Properties predicted by machine learning for materials that may not exist:

With ML-DFT (r2SCAN), we obtain for Hf₄ZnGa₄Fe₃ (No. 123) a ħω_p of 2.73 eV. Calculations on PtAuGa₂ (No. 12) with ML-DFT (r2SCAN) yield a ħω_p of 6.73 eV.